At the ML-r2SCAN+rVV10 with HSE06 band edges level, PbZrO3(001) on top of AlP(100) shows a hole barrier from PbZrO3 into AlP of -1.57 eV.

At the ML-r2SCAN level, cubic Sr21Sn8Se28S (#221) shows an ε_elec from r2SCAN of 8.6.

At the ML-r2SCAN+rVV10 level, monolayer PtSe2 on ZrSiTe shows a work of separation without relaxation of 0.27 J m⁻².

According to ML-r2SCAN+rVV10 with HSE06 band edges, Pm-3m Ni3Ge(110) on F-43m ZnTe(110) (remark: this method failed a lab check) has an E_c − E_F at the interface of 1.12 eV.

At the ML-r2SCAN with HSE06's shift level, melt-quenched amorphous SiO2–Al2O3 (66.7 mol% SiO2, 33.3 mol% Al2O3) (remark: a learned potential made the glass; this method failed a lab check) shows a predicted optical band gap E_g from the Tauc plot of 6.28 eV.

According to ML-r2SCAN+rVV10, a-La47Ga18As20Sb15 (at.%) (remark: a learned potential made the glass) has a formation energy per atom (E_form) of -0.98 eV per atom.

According to ML-r2SCAN+rVV10, the Rh(001)–OsO2(101) interface (remark: this method failed a lab check) has an interfacial cleavage energy of 3.03 J m⁻².

At the ML-r2SCAN+rVV10 level, hexagonal Y3CuGeSe7 (#173) shows a K_0 of 61 GPa.

At the ML-r2SCAN+rVV10 level, Rb2ZrS3 (P21/m) (remark: without LO-TO splitting) shows a highest optical phonon frequency at Γ of 366 cm⁻¹.

At the ML-r2SCAN with HSE06 band edges level, a cobalt dopant on a phosphorus site (Co_P) in tetragonal ZnP2 (zinc diphosphide) (#96) (remark: further charges may be stable) shows a (-/0) charge transition level above the VBM of 1.17 eV.

At the ML-r2SCAN level, SrGeSe2 (P21/c) shows a predicted band-gap energy of 1.61 eV.

According to ML-r2SCAN, the (0001) hexagonal Zr2CAs surface (#194) has a ΔE_CO* (r2SCAN) of -2.34 eV.

According to ML-r2SCAN, rhombohedral Ta43MnC21N8 (#166) has a K_0 of 296 GPa.

According to ML-r2SCAN, the (110) triclinic ScLa9Ba9 surface (#2) has a work function of 2.42 eV.

According to ML-HSE06 on a learned potential's paths, Ge migration by the vacancy mechanism in Si15Ge4Ru (P63mc) (path: the easiest) has a migration barrier E_m of 1.28 eV.

According to ML-r2SCAN, triclinic NiSi26C27 (#1) has a G-modulus of 175 GPa.